At the ML-r2SCAN shifted to the HSE06 gap level, LaAgO<sub>3</sub> (No. 57) shows a direct absorption coefficient at 589 nm of 0.0 per μm.
At the ML-r2SCAN+rVV10 shifted to the HSE06 gap level, CuMoTeS6 (P-421m) shows a direct absorption coefficient at 589 nm of 11.0 per μm.